Estimates, from a fitted model

Each compound, then its ML-estimated dielectric constant
Rb3CeP2O8: 9.2
Tl2Li3P3O12: 9.7
Ba3FeTa3O12: 32.0
KP2HO6: 5.5
NaAl(SeO4)2 (C2/m, #12): 7.4
Zn0.93Fe0.07S: 9.3
Sb1.6As0.4O3: 13.0
Rb6Pb3Se2Cl26: 7.9
NdTiSbO6 (Pnma, #62): 22.2
CaLaBO4: 15.0
HfTiS4: 71
Ba6Eu3Ta3Mn2O22: 34.3
Ba5Ta2P2O15: 14.4
LiRbS2O7 (P2_1/c, #14): 5.6
BaCl2O6: 6.4
Sr8Bi2B4S17: 15.4